crystal, space group, functional, plasma frequency [eV]
tetragonal Sr2AgGa, "P4/mmm, #123", ML-r2SCAN, 4.52
hexagonal AlHf3Mg2, "P63/mmc, #194", ML-r2SCAN, 3.01
TiCuSb, I4/mmm, ML-r2SCAN, 3.45
LaBa3Zn4, Pmma, ML-r2SCAN, 2.96